Rough figures, taken from calculations and perturbed at random

| compound | symmetry | case | functional | remark | result |
|---|---|---|---|---|---|
| α-Al2O3 | R-3c | C_O-V_O pair | approximate HSE06 | C_O–v_O(+4) may not be converged | transition level above valence band (+4/+2) 2.38 eV |
| quartz (SiO2) | P3221 | Al_Si-F_i pair | approximate HSE06 | Al_Si–F_i(0) can rearrange into a lower defect; Al_Si–F_i can rearrange into a lower defect | ε(0/-1) referenced to the valence band edge 2.85 eV |